1. TiGeO<sub>4</sub> (space group Cmmm), substitutional niobium on the titanium site (Nb<sub>Ti</sub>), under the most favorable growth conditions for the defect: ML-r2SCAN with HSE06 band edges (remark: further charges may be stable) ΔH<sub>f</sub> (E<sub>F</sub> = E<sub>VBM</sub> + E<sub>g</sub>/2) -0.36 eV